Machine-learning estimates, not calculations

Compound  Functional  Remark  Ideal work of separation (W$_{sep}$) [J/m²]
Fm-3m VN(100) on R-3m Cs2O(0001)  ML-predicted r2SCAN+rVV10  this method failed a lab check: work of separation  0.39
film of PrMg(100) [Pm$\bar{3}$m] on lanthanum aluminate (100) [Pm$\bar{3}$m]  ML-predicted r2SCAN+rVV10  this method failed a lab check: work of separation  2.66
film of CaAg(010) [Cmcm] on YbPd(111) [Pm$\bar{3}$m]  ML-predicted r2SCAN+rVV10  -  2.06
film of HfRu(111) [Pm$\bar{3}$m] on magnesium germanide (111) [Fm$\bar{3}$m]  ML-predicted r2SCAN+rVV10  this method failed a lab check: work of separation  3.57